Rough figures, taken from calculations and perturbed at random.

Turning to Hf on Zr's site next to Y on Zr's site in monoclinic ZrO2 (P21/c), the approximate hybrid DFT (HSE06) pairing energy (neutral pair from neutral constituents, positive if bound) amounts to about -0.14 eV.
The predicted pairing energy (neutral pair from neutral constituents, positive if bound) for a substitutional Ge atom next to a substitutional N atom in silicon, using approximate hybrid DFT (HSE06), is 0.05 eV.
Evaluating the pairing energy (neutral pair from neutral constituents, positive if bound) for substitutional B on the Ge site next to substitutional B on the Si site in zincblende SiGe (ordered alloy) (remark: B_Si(-1) can rearrange into a lower defect) with approximate hybrid DFT (HSE06) gives -0.67 eV.
Approximate hybrid DFT (HSE06) predicts the pairing energy (neutral pair from neutral constituents, positive if bound) for substitutional F on the O site next to substitutional N on the O site in α-quartz silica (remark: F_O–N_O(0) has rearranged away from the named sites; the host may rearrange around F_O(0)) to be about 5.2 eV.
What does approximate hybrid DFT (HSE06) give for the pairing energy (neutral pair from neutral constituents, positive if bound) of a substitutional Ge atom next to a substitutional N atom in diamond (carbon)? 1.58 eV.
If you need the pairing energy (neutral pair from neutral constituents, positive if bound) for a B vacancy next to H at an interstitial site in zincblende boron arsenide, approximate hybrid DFT (HSE06) gives about 2.50 eV.
Checked the approximate hybrid DFT (HSE06) pairing energy (neutral pair from neutral constituents, positive if bound) for substitutional C on the O site next to substitutional F on the O site in HZO (Pc, no. 7, ordered alloy) and got about 2.7 eV.
The approximate hybrid DFT (HSE06) pairing energy (neutral pair from neutral constituents, positive if bound) for H at an interstitial site next to H at an interstitial site in 3C-silicon carbide (F-43m, no. 216) is 2.35 eV.
Method: approximate hybrid DFT (HSE06); property: pairing energy (neutral pair from neutral constituents, positive if bound); structure: O on P's site next to S on P's site in zinc-blende GaP (F-43m) (remark: the host may rearrange around O_P–S_P(0)); value: about 1.39 eV.
In this work, the pairing energy (neutral pair from neutral constituents, positive if bound) for substitutional Ca on the Al site next to substitutional Mg on the Al site in alpha-alumina at the approximate hybrid DFT (HSE06) level is about 1.2 eV.
